Surrogate-model predictions

formula, space group, system, functional, result
zinc-blende SiGe, F-43m, "interstitial F immediately neighbouring substitutional Al on the Si site, an ordered alloy", ML-predicted HSE06, binding energy of the neutral pair 1.36 eV
monoclinic HfO2, -, nearest-neighbour configuration of Y at a site normally held by Hf and Ni at an interstitial site, surrogate HSE06, neutral binding energy 3.3 eV
cubic Y2O3, Ia-3, Zn at a site normally held by Y next to one Mg atom in place of a host Y atom, estimated HSE06, fixed-charge binding energy (q = -2) -0.04 eV
wurtzite AlN, -, Hf_Al-C_i complex, ML-predicted HSE06, binding energy of the +2 complex -0.11 eV
4H-SiC, -, one Al atom in place of a host C atom and P substituting for Si on neighbouring sites, ML-estimated HSE06, binding energy of the complex formed via Al_C(0) + P_Si(+1) → Al_C–P_Si(+1) 0.94 eV
tetragonal SrTiO3, -, N_O-Sc_Ti complex, estimated HSE06, neutral binding energy 1.13 eV
"hafnon, HfSiO4", -, Sr on Si's site next to interstitial H, ML-HSE06, binding energy when E_F lies at the valence band's top 0 eV
β-Ga2O3, -, Sc substituting for Ga in the first coordination shell of the Ca_Ga substitutional defect, estimated HSE06, charge-neutral pair binding energy 0.1 eV